Estimates, from a fitted model

For each compound: ML-estimated thermal conductivity [W/m·K]; ML-estimated Debye temperature Θ_D [kelvins]; ML-estimated hardness [GPa]; ML-estimated atomic volume Ω [Å³/atom]
Ca₁.₀₀₄Mg₀.₉₈₂Fe₀.₀₁₁Mn₀.₀₀₃C₁.₅Ge₀.₅O₆ (R3̄): 4.2 560 4.36 10.73
Zn₂NiO₃: 7.7 500 5.3 9.85
Ge₀.₀₇₈₆Sn₀.₉₀₃₈Te: 1.8 190 0.63 31.4
Ag3Sb5Te8Se: 0.50 180 0.79 29.2
Tl₃AlSe₃ (R3m): 0.39 120 0.76 29.0
Sc₀.₅Yb₁.₅Si₂O₇: 3.9 520 10.8 12.26
BaLa₂Te₄ (Pnma): 0.9 170 1.81 36.6
ZnGeSb₂: 7.4 260 4.04 28.1
YSiSe₃: 2.2 210 2.39 25.8
Sr₃Hf₂S₇: 1.2 290 3.14 24.5
Cs₀.₈₃Fe₁.₇₂Se₀.₄S₁.₆: 1.5 210 2.02 24.4
TlRbSe₂: 0.61 140 0.77 31.1
Cu₈GeTe₆: 1.1 210 2.19 21.8
Tb3NbO7: 1.0 440 8.7 13.38
CrGeSe₃: 2.8 230 2.79 22.2
BiP₂: 3.5 220 2.51 23.4
Sc2FeCoO6: 5.8 580 11.0 10.37
Cd₄Zr₃S₁₀: 1.4 250 2.32 22.6
Y₀.₂Zr₀.₈O₁.₉₂₆ (Fm3̄m): 1.9 550 15.0 11.99
Mg₀.₉₅Ba₀.₀₅F₂: 8 560 3.66 11.33
Bi2Fe3.8Ga0.2O9 (Pbam): 3.3 370 5.3 13.22
O₆PdTa₂ (C2/m): 7.1 400 9.8 12.00
MoNiSb: 13 320 6.5 16.75
V₂SnC₁₀Cl₂O₁₀: 3.0 260 3.22 18.12